Approximate values from a learned model for real and hypothetical materials (not first-principles results).

According to ML-r2SCAN+rVV10, TbBi3Se6 in P21/m, #11 has a hole effective mass m_p* of 0.98 mₑ.
According to ML-r2SCAN+rVV10, sinoite-type Si2N2O (010) covered by TiN (001) (remark: this method failed a lab check) has a reversible work per unit area to separate the interface into two free surfaces of 1.77 J/m^2.